interface between LaZn₅ and silicon (110)
functional: ML-r2SCAN with HSE06 band edges
remark: this method failed a lab check
barrier height ΦBp: 0.6 eV

KRb2NpO5 (space group Ima2)
functional: ML-r2SCAN shifted to the HSE06 gap
optical anisotropy Δn in the long-wavelength limit: 0.021